Values estimated by a neural network (not calculations).

Crystal  Symmetry  Functional  Result
ZrCs$_{2}$SiO$_{4}$  No. 36  ML-r2SCAN+U and HSE06  largest thickness coupling k2 0.33 %
MgCN$_{2}$ (11$\bar{2}$0) (R$\bar{3}$m) on a SrPd$_{5}$ (0001) (P6/mmm) substrate  -  ML-r2SCAN+rVV10  shortest distance across 2.18 Å